Formula & Method & Remark & Result \\
\hline
interface of InxGa1−xAs (x = 0.125) with AlAs grown on InP(001) & ML-HSE06 + SOC & this method failed a lab check & hole barrier from In0.125Ga0.875As into AlAs 0.54 eV \\
interface of InAs1−xSbx (x = 0.125) with Al0.625Ga0.375As0.3125Sb0.6875 grown on In0.75Al0.25As(110) & ML-HSE06 + SOC & this method failed a lab check & hole barrier from InAs0.875Sb0.125 into Al0.625Ga0.375As0.3125Sb0.6875 0.04 eV \\
interface of Al0.1875Ga0.8125As0.4375P0.5625 with In0.8125Al0.0625Ga0.125As grown on In0.3125Ga0.6875As0.625Sb0.375(001) & ML-HSE06 + SOC & this method failed a lab check & hole barrier from Al0.1875Ga0.8125As0.4375P0.5625 into In0.8125Al0.0625Ga0.125As 0.03 eV \\
InAs/In0.3125Al0.6875As0.25Sb0.75 on InAs(001) & ML-HSE06 + SOC & this method failed a lab check & hole barrier from InAs into In0.3125Al0.6875As0.25Sb0.75 -0.28 eV \\
interface of Si1−xGex (x = 0.90625) with GaAs grown on Al0.875Ga0.125P(110) & ML-HSE06 + SOC & this method failed a lab check & hole barrier from Si0.09375Ge0.90625 into GaAs 0.56 eV \\
interface of In0.75Al0.25As0.1875P0.8125 with In0.375Al0.625As0.875Sb0.125 grown on InP(001) & ML-HSE06 + SOC & this method failed a lab check & hole barrier from In0.75Al0.25As0.1875P0.8125 into In0.375Al0.625As0.875Sb0.125 -0.31 eV \\
In0.3125Ga0.6875As0.75Sb0.25/Zn0.0625Cd0.9375S0.625Se0.375 on InP(001) & ML-HSE06 + SOC & this method failed a lab check & hole barrier from In0.3125Ga0.6875As0.75Sb0.25 into Zn0.0625Cd0.9375S0.625Se0.375 1.37 eV \\
interface of Al0.6875Ga0.3125As0.875P0.125 with GaP1−xSbx (x = 0.3125) grown on Al0.375Ga0.625As(001) & ML-HSE06 + SOC & this method failed a lab check & hole barrier from Al0.6875Ga0.3125As0.875P0.125 into GaP0.6875Sb0.3125 -0.62 eV \\
interface of Ge with Zn0.875Mg0.125S0.375Se0.625 grown on Si(001) & ML-HSE06 + SOC & this method failed a lab check & hole barrier from Ge into Zn0.875Mg0.125S0.375Se0.625 1.85 eV \\
interface of In0.1875Al0.25Ga0.5625As with Al0.4375Ga0.5625As0.75P0.25 grown on GaAs(001) & ML-HSE06 + SOC & this method failed a lab check & hole barrier from In0.1875Al0.25Ga0.5625As into Al0.4375Ga0.5625As0.75P0.25 0.27 eV \\
interface of GaAs1−xPx (x = 0.125) with AlxGa1−xAs (x = 0.6875) grown on Ge(110) & ML-HSE06 + SOC & this method failed a lab check & hole barrier from GaAs0.875P0.125 into Al0.6875Ga0.3125As 0.35 eV \\
interface of In0.25Al0.1875Ga0.5625As with Al0.6875Ga0.3125As0.125P0.875 grown on Al0.75Ga0.25P(001) & ML-HSE06 + SOC & this method failed a lab check & hole barrier from In0.25Al0.1875Ga0.5625As into Al0.6875Ga0.3125As0.125P0.875 1.01 eV \\
interface of Si1−xGex (x = 0.84375) with Si1−xSnx (x = 0.125) grown on Si0.75Ge0.25(110) & ML-HSE06 + SOC & this method failed a lab check & hole barrier from Si0.15625Ge0.84375 into Si0.875Sn0.125 0.37 eV \\
Ge/GaAs0.5625P0.4375 on AlAs(001) & ML-HSE06 + SOC & this method failed a lab check & hole barrier from Ge into GaAs0.5625P0.4375 0.68 eV \\
interface of InxAl1−xP (x = 0.1875) with Si1−xGex (x = 0.84375) grown on GaAs(001) & ML-HSE06 + SOC & this method failed a lab check & hole barrier from In0.1875Al0.8125P into Si0.15625Ge0.84375 -1.33 eV \\
interface of AlAs1−xPx (x = 0.6875) with In0.75Ga0.25As0.5625P0.4375 grown on GaAs(001) & ML-HSE06 + SOC & this method failed a lab check & hole barrier from AlAs0.3125P0.6875 into In0.75Ga0.25As0.5625P0.4375 -0.77 eV \\